ML-r²SCAN predicts that PtV/Al2O3 (remark: a learned potential made the glass) has a unrelaxed work of separation of 2.11 J/m².
ML-r²SCAN gives crystalline MoScN2/Al2O3 (remark: a learned potential made the glass) a unrelaxed work of separation of 1.46 J/m².
ML-r²SCAN gives W3Ta on amorphous Al2O3 (remark: a learned potential made the glass) a unrelaxed work of separation of 2.74 J/m².
ML-r²SCAN predicts that largely disordered Ca3Ag on amorphous ZrO2 (remark: a learned potential made the glass) has a unrelaxed work of separation of 3.62 J/m².
ML-r²SCAN gives crystalline Mn3ZrC4/HfO2 (remark: a learned potential made the glass) a unrelaxed work of separation of 1.84 J/m².
ML-r²SCAN gives crystalline Hf3WN4 on amorphous HfO2 (remark: a learned potential made the glass) a unrelaxed work of separation of 1.41 J/m².
ML-r²SCAN gives Cd3Ti/HfO2, with 4.5 interfacial O atoms per nm² (remark: a learned potential made the glass) a unrelaxed work of separation of 3.23 J/m².
ML-r²SCAN gives largely disordered HfPt on amorphous HfSiO4 (remark: a learned potential made the glass) a unrelaxed work of separation of 3.01 J/m².
ML-r²SCAN predicts that Fe3Ni/ZrO2, with 4.5 interfacial O atoms per nm² (remark: a learned potential made the glass) has a unrelaxed work of separation of 2.74 J/m².
ML-r²SCAN gives IrTi on amorphous Al2O3 with 7 O/nm² between them (remark: a learned potential made the glass) a unrelaxed work of separation of 2.92 J/m².
ML-r²SCAN predicts that crystalline Ti3SrN4/ZrO2, with 7 interfacial O atoms per nm² (remark: a learned potential made the glass) has a unrelaxed work of separation of 4.14 J/m².
ML-r²SCAN predicts that Zn/HfO2, with 4.5 interfacial O atoms per nm² (remark: a learned potential made the glass) has a unrelaxed work of separation of 2.83 J/m².
ML-r²SCAN predicts that Sn3Au/ZrO2 (remark: a learned potential made the glass) has a unrelaxed work of separation of 0.47 J/m².
ML-r²SCAN gives Al3Pd/Al2O3, with 2 interfacial O atoms per nm² (remark: a learned potential made the glass) a unrelaxed work of separation of 2.13 J/m².
ML-r²SCAN predicts that Al3Co/HfO2 (remark: a learned potential made the glass) has a unrelaxed work of separation of 1.86 J/m².
ML-r²SCAN predicts that Os3Cr/SiO2 (remark: a learned potential made the glass) has a unrelaxed work of separation of 1.09 J/m².
ML-r²SCAN predicts that Ga3La/Al2O3 (remark: a learned potential made the glass) has a unrelaxed work of separation of 1.59 J/m².
ML-r²SCAN gives Mo3Ir/HfSiO4, with 4.5 interfacial O atoms per nm² (remark: a learned potential made the glass) a unrelaxed work of separation of 1.72 J/m².
ML-r²SCAN predicts that crystalline WScN2/HfO2 (remark: a learned potential made the glass) has a unrelaxed work of separation of 2.35 J/m².
ML-r²SCAN predicts that largely disordered CrMg/HfO2, with 2 interfacial O atoms per nm² (remark: a learned potential made the glass) has a unrelaxed work of separation of 3.19 J/m².
ML-r²SCAN predicts that crystalline Mo3ZrN4/ZrO2 (remark: a learned potential made the glass) has a unrelaxed work of separation of 2.47 J/m².
ML-r²SCAN gives crystalline NiPd/HfO2 (remark: a learned potential made the glass) a unrelaxed work of separation of 1.33 J/m².
ML-r²SCAN gives TiSi/HfSiO4 (remark: a learned potential made the glass) a unrelaxed work of separation of 1.49 J/m².
ML-r²SCAN gives largely disordered NiPt/HfO2, with 2 interfacial O atoms per nm² (remark: a learned potential made the glass) a unrelaxed work of separation of 2.01 J/m².
ML-r²SCAN predicts that La3Y/ZrO2 (remark: a learned potential made the glass) has a unrelaxed work of separation of 4.03 J/m².
ML-r²SCAN gives largely disordered Au3Cu/HfO2 (remark: a learned potential made the glass) a unrelaxed work of separation of 0.72 J/m².
ML-r²SCAN gives largely disordered CaTc/HfO2 (remark: a learned potential made the glass) a unrelaxed work of separation of 3.45 J/m².
ML-r²SCAN predicts that crystalline W3ZrC4/ZrO2, with 4.5 interfacial O atoms per nm² (remark: a learned potential made the glass) has a unrelaxed work of separation of 3.39 J/m².
ML-r²SCAN gives largely disordered ZnZr/Al2O3, with 7 interfacial O atoms per nm² (remark: a learned potential made the glass) a unrelaxed work of separation of 3.13 J/m².
ML-r²SCAN gives crystalline Ta3Lu/Al2O3 (remark: a learned potential made the glass) a unrelaxed work of separation of 3.83 J/m².
ML-r²SCAN gives InZr on amorphous SiO2 (remark: a learned potential made the glass) a unrelaxed work of separation of 0.45 J/m².
ML-r²SCAN gives Hf3Ni/HfO2 (remark: a learned potential made the glass) a unrelaxed work of separation of 3.79 J/m².